Estimates for ideal, clean interfaces

Crystal & Functional & Remark & Result \\
\hline
cubic LiZn(110)/Heusler Co$_{2}$MnSn(110) interface & estimated r2SCAN+rVV10 & - & work of separation per unit area 2.88 J m⁻² \\
B2 YAg(100)/cubic Li$_{2}$S(111) interface & estimated r2SCAN+rVV10 & this method failed a lab check: work of separation & work of separation per unit area 0.81 J m⁻² \\
tetragonal Nb$_{5}$Ge$_{3}$(110)/rhombohedral Pt$_{2}$Te$_{3}$(0001) interface & estimated r2SCAN+rVV10 & - & work of separation per unit area 1.86 J m⁻² \\
hexagonal Nb$_{2}$GaC(10$\bar{1}$0)/cubic SnTe(110) interface & estimated r2SCAN+rVV10 & this method failed a lab check: work of separation & work of separation per unit area 1.26 J m⁻² \\
rhombohedral Ti$_{5}$Al$_{2}$C$_{3}$(0001)/tetragonal V$_{5}$Si$_{3}$(101) interface & estimated r2SCAN+rVV10 & - & work of separation per unit area 4.23 J m⁻² \\
α-Ga(001)/TiSi$_{2}$(111) [Fddd] interface & estimated r2SCAN+rVV10 & - & work of separation per unit area 1.59 J m⁻² \\
orthorhombic CuSbS$_{2}$(100)/tetragonal TeO$_{2}$(100) interface & estimated r2SCAN+rVV10 & - & work of separation per unit area 0.39 J m⁻² \\
bcc Na(111)/β-PbF$_{2}$(110) interface & estimated r2SCAN+rVV10 & this method failed a lab check: work of separation & work of separation per unit area 0.71 J m⁻² \\
Rh(111)/V$_{2}$O$_{5}$(001) (shcherbinaite structure) & estimated r2SCAN+rVV10 & this method failed a lab check: a work of adhesion's change between two substrates & interface separation energy 1 J m⁻² \\
Fd-3m ScNi2(100) on Fm-3m Co2MnAl(111) & estimated r2SCAN+rVV10 & - & work of separation per unit area 4.32 J m⁻² \\
hexagonal Cr$_{2}$AlC(10$\bar{1}$0)/antiperovskite Ti$_{3}$InN(100) interface & estimated r2SCAN+rVV10 & - & work of separation per unit area 2.75 J m⁻² \\
tetragonal MnIr(110)/cubic MgAu(110) interface & estimated r2SCAN+rVV10 & - & work of separation per unit area 3.03 J m⁻² \\
β-Mo$_{2}$N(100)/orthorhombic ZrGe$_{2}$(021) interface & estimated r2SCAN+rVV10 & - & work of separation per unit area 2.49 J m⁻² \\
Pnma TiSi(110) on R-3m RbNdS2(10-14) & estimated r2SCAN+rVV10 & this method failed a lab check: work of separation & work of separation per unit area 0.75 J m⁻² \\
hexagonal MgB$_{2}$(10$\bar{1}$0)/cubic BAs(110) interface & estimated r2SCAN+rVV10 & this method failed a lab check: work of separation & work of separation per unit area 2.11 J m⁻² \\
tetragonal AgInSe$_{2}$(110)/tetragonal CdSnAs$_{2}$(110) interface & estimated r2SCAN+rVV10 & - & work of separation per unit area 1.07 J m⁻² \\